All values below are estimates from a machine-learned model of what the named method would give, not calculations or measurements. Some random noise has been added.

ML-DFT-HSE06 puts the E_bind for neutral defects (positive = bound) for the Ta–S complex (Ta_i–S_O) in ZnO at -0.8 eV.
Evaluating the binding energy (positive if they attract) (between neutral defects) for Ga on B's site next to interstitial N in BN (F-43m) with ML-DFT-HSE06 gives 0.6 eV.
For a Cu–N defect pair (Cu_Si–N_Si) in zinc-blende SiGe (ordered alloy), ML-DFT-HSE06 gives the binding energy (positive if they attract) (between neutral defects) as about 1.04 eV.
The ML-r2SCAN+rVV10 functional places the relaxed separation energy per unit area for Pt$_3$Sn(111) on V-terminated aluminium diboride-type VB$_2$(0001) with 0.44 ML of Cl where the two meet (remark: this method has passed no lab check, and failed one on pairs that react) at 0.6 J/m2.
